## Ti5Si3 (0001) [P63/mcm]/BaMg2P2 (0001) [P-3m1] contact
ML-r2SCAN+rVV10 with HSE06 band edges results
remark: this method failed a lab check
Schottky barrier height for electrons: 0.14 eV

## Y2C (0001) [R-3m]/Ba2ZnO3 (010) [C2/c] contact
ML-r2SCAN+rVV10 with HSE06 band edges results
remark: this method failed a lab check
Schottky barrier height for electrons: 2.62 eV

## Nb (110) [Im-3m]/Ca3WO6 (010) [P21/c] contact
ML-r2SCAN+rVV10 with HSE06 band edges results
remark: this method failed a lab check
Schottky barrier height for electrons: 0.31 eV

## TiSi2 (001) [Cmcm]/LiO (0001) [P-62m] contact
ML-r2SCAN+rVV10 with HSE06 band edges results
remark: this method failed a lab check
Schottky barrier height for electrons: 2.79 eV

## Mg (10-11) [P63/mmc]/PbTi3O7 (100) [P21/m] contact, fit 2
ML-r2SCAN+rVV10 with HSE06 band edges results
remark: this method failed a lab check
Schottky barrier height for electrons: 0.51 eV

## NbSi2 (10-10) [P6222]/ZnZrP2 (110) [I-42d] contact
ML-r2SCAN+rVV10 with HSE06 band edges results
remark: this method failed a lab check
Schottky barrier height for electrons: 0.74 eV

## Pt2Si (101) [I4/mmm]/NiSe (110) [F-43m] contact
ML-r2SCAN+rVV10 with HSE06 band edges results
remark: this method failed a lab check
Schottky barrier height for electrons: 0.73 eV

## SrAg5 (10-10) [P6/mmm]/SrAl4O7 (100) [C2/c] contact
ML-r2SCAN+rVV10 with HSE06 band edges results
remark: this method failed a lab check
Schottky barrier height for electrons: 1.06 eV

## HfW2 (110) [Fd-3m]/InSe (0001) [R3m] contact, fit 2
ML-r2SCAN+rVV10 with HSE06 band edges results
remark: this method failed a lab check
Schottky barrier height for electrons: 0.68 eV

## YIr2 (110) [Fd-3m]/Gd3GaO6 (110) [Cmc21] contact
ML-r2SCAN+rVV10 with HSE06 band edges results
remark: this method failed a lab check; 4f levels left out
Schottky barrier height for electrons: 1.73 eV

## Fm-3m Rh(111) on F-43m YNiSb(110)
ML-r2SCAN+rVV10 with HSE06 band edges results
remark: this method failed a lab check
Schottky barrier height for electrons: 0.17 eV

## CuTe (001) [Pmmn]/CaZn2As2 (10-11) [P-3m1] contact, fit 3
ML-r2SCAN+rVV10 with HSE06 band edges results
remark: this method failed a lab check
Schottky barrier height for electrons: 1.47 eV